According to ML-DFT (r2SCAN), a CrIr gate on amorphous SiO2 (remark: a learned potential made the glass) has a rigid work of separation of 1.14 J m⁻².
At the ML-HSE06 + spin-orbit coupling level, an InAlP (In content 56.25%)/CdSeTe (Te content 68.75%) heterostructure grown on GaAs(001) (remark: this method failed a lab check) shows a conduction band offset ΔEc (positive if lower in In0.5625Al0.4375P) of -0.59 eV.
According to ML-DFT (r2SCAN), amorphous Y0.76Al0.18Ta0.06O1.56 (remark: a learned potential made the glass) has an estimated Eg including tail states of 4.07 eV.
At the ML-DFT (r2SCAN) level, AgSnPO4 in C222, No. 21 shows a modulus of rigidity (G) of 17.4 GPa.
At the ML-r2SCAN with HSE06 band edges level, MoNi3 on BAs(110) (remark: this method failed a lab check) shows a Schottky barrier to the conduction band of 1.45 eV.
At the ML-DFT (r2SCAN) level, SmBSe3 in Pna2_1, No. 33 shows a high-frequency dielectric constant ε∞ of 7.20.
At the ML-hybrid DFT (HSE06) level, LaAl2AmO6 in Imm2 shows an estimated bandgap of 2.80 eV.
At the ML-DFT (r2SCAN) level, a dilute solid solution of iridium in body-centered cubic Ru shows a heat of solution with respect to the pure elemental solute of -0.04 eV.